1. Al20.4Sc13.6B6O60 glass: ML-r²SCAN+rVV10 (remark: a learned potential made the glass) Young's modulus 127 GPa